Properties predicted by machine learning for possibly hypothetical materials (not first-principles results):

We ran ML-r²SCAN+rVV10 with HSE06 band edges on monolayer SnS on VSe2 (remark: this method failed a lab check) and found that its barrier height Φ_Bn is 1.8 eV.
We ran ML-r²SCAN+rVV10 with HSE06 band edges on 1L-MoSe2 in contact with ZrSiTe (remark: this method failed a lab check) and found that its barrier height Φ_Bn is 1.2 eV.
When monolayer ZrS2 on Cd(0001) is calculated with ML-r²SCAN+rVV10 with HSE06 band edges (remark: this method failed a lab check), the barrier height Φ_Bn is 0.3 eV.
We ran ML-r²SCAN+rVV10 with HSE06 band edges on 1L-PdSe2 in contact with PdTe2 (remark: this method failed a lab check) and found that its barrier height Φ_Bn is 1.0 eV.
When 1L-WSSe (S side down) in contact with Ru(0001) is calculated with ML-r²SCAN+rVV10 with HSE06 band edges (remark: this method failed a lab check), the barrier height Φ_Bn is 0.7 eV.
When 1L-antimonene in contact with Ti(0001) is calculated with ML-r²SCAN+rVV10 with HSE06 band edges (remark: this method failed a lab check), the barrier height Φ_Bn is 0.8 eV.
When monolayer α-In2Se3 (octahedral In down) on Ir(111) is calculated with ML-r²SCAN+rVV10 with HSE06 band edges (remark: this method failed a lab check), the barrier height Φ_Bn is -0.3 eV.
We ran ML-r²SCAN+rVV10 with HSE06 band edges on 1L-PdSe2 in contact with Ir(100) (remark: this method failed a lab check) and found that its barrier height Φ_Bn is 1.0 eV.
We ran ML-r²SCAN+rVV10 with HSE06 band edges on monolayer MoS2 on Rh(111) (remark: this method failed a lab check) and found that its barrier height Φ_Bn is 0.9 eV.
When 1L-Sb2Te3 in contact with Bi(01-12) is calculated with ML-r²SCAN+rVV10 with HSE06 band edges (remark: this method failed a lab check), the barrier height Φ_Bn is -0.2 eV.
When 1L-GaS in contact with ZrC(100) is calculated with ML-r²SCAN+rVV10 with HSE06 band edges (remark: this method failed a lab check), the barrier height Φ_Bn is 0.4 eV.
We ran ML-r²SCAN+rVV10 with HSE06 band edges on 1L-α-In2Se3 (tetrahedral In down) in contact with Co(0001) (remark: this method failed a lab check) and found that its barrier height Φ_Bn is 0.1 eV.
We ran ML-r²SCAN+rVV10 with HSE06 band edges on 1L-InSe in contact with Sb(0001) (remark: this method failed a lab check) and found that its barrier height Φ_Bn is 0.4 eV.
We ran ML-r²SCAN+rVV10 with HSE06 band edges on monolayer BiOBr on Zr(0001) (remark: this method failed a lab check) and found that its barrier height Φ_Bn is -0.6 eV.
We ran ML-r²SCAN+rVV10 with HSE06 band edges on monolayer MoSSe (S side down) on VS2 (remark: this method failed a lab check) and found that its barrier height Φ_Bn is 1.1 eV.
When 1L-TiS3 in contact with AuIn2(111) is calculated with ML-r²SCAN+rVV10 with HSE06 band edges (remark: this method failed a lab check), the barrier height Φ_Bn is 0.2 eV.